Rough figures, taken from calculations and perturbed at random

Within approximate HSE06, Y occupying one Hf site next to substitutional Si on the Hf site in monoclinic HfO2 (space group P21/c) is found to have a binding energy with the Fermi level at mid-gap of 0.46 eV. In on Ga's site next to Mn on Ga's site in wurtzite GaN (space group P63mc) was studied in approximate HSE06, where its binding energy when E_F lies at the conduction band's bottom equals 0.01 eV.